Task: estimate the ML-r²SCAN+rVV10 result for ordered CsI0.75Br0.25 (Cmmm).
Answer: hole eff. mass 3.4 m₀

Task: estimate the ML-HSE06 with spin-orbit coupling where it matters, averaged at 300 K, over all directions result for Mg5Cd5TeSeO8 (R3m).
Answer: HSE06 mean hole effective mass mh* 0.72 m₀